- LaPr5CdCu2P14 [C2/m]: ML-r2SCAN+rVV10 average electron effective mass 0.46 m_e
- Ca2IrO4 [C2/c]: ML-r²SCAN bulk modulus B_0 126 GPa
- AuCu3 on GaAs(001): ML-r²SCAN interfacial energy γ 0.96 J m-2
- Cr3Ge/BeTe(110) contact: ML-r2SCAN with HSE06 band edges (remark: this method failed a lab check) n-type Schottky barrier height 1.71 eV
- La3TeS [C2]: ML-PBEsol ΔH_f -1.48 eV atom⁻¹
- junction between ZnSSe (Se fraction 0.8125) and AlGaAs (Al fraction 0.3125), strained to GaAs (001): ML-HSE06 + spin-orbit coupling (remark: this method failed a lab check) VBO (ZnS0.1875Se0.8125 − Al0.3125Ga0.6875As) -0.84 eV
- Hf2SnAl9 [P4/mmm]: ML-r²SCAN bulk modulus B_0 102 GPa
- K2Ca2CeGa2Se8 [Pm]: ML-HSE06 predicted band-gap energy 1.63 eV